Machine-learning estimates, not calculations

Formula	Method	Remark	Ideal work of separation [J m⁻²]
Mo(110) deposited on SnO2-terminated BaSnO$_{3}$(001)	ML-predicted r²SCAN+rVV10	this method failed a lab check: a work of adhesion's change between two substrates	2.5